Within ML-r²SCAN, a LaOs2/Ga2AsSb (110) Schottky junction is found to have a specific interfacial energy of -1.00 J m-2.